cubic ScPt$_3$(100)/cubic Si(110) stack, lattice match 3 by ML-r2SCAN+rVV10 (remark: this method failed a lab check) -> work per unit area to separate the interface into two free surfaces 4.41 J m-2